Formula & Symmetry & Case & Theory & Remark & Result \\
\hline
Pnnm CuSe2(010) on R-3m RbNdS2(10-14) & - & - & ML-r2SCAN+rVV10 with HSE06 band edges & this method failed a lab check; 4f levels left out & φ_Bn 2.32 eV \\
Sr6N3I2Br & P-3m1 & - & ML-DFT-r2SCAN & - & CBM effective mass 0.54 mₑ \\
In in the Cu matrix (T = 450 K) & - & - & ML-DFT-r2SCAN & - & ΔG_seg (bulk → GB) -0.57 eV \\
monoclinic K2Ni(CO3)2·4H2O & No. 14 & T/K = 300 & ML-r2SCAN+U+rVV10 & - & isotopically pure lattice thermal conductivity 1.18 W m-1 K-1 \\